ML-r2SCAN+rVV10 predicts that amorphous Al₀.₅₃Mg₀.₂₃Si₀.₁₂Zr₀.₁₂O₁.₁₉N₀.₂₁ (remark: a learned potential made the glass) has a density (d) of 3.36 g/cc.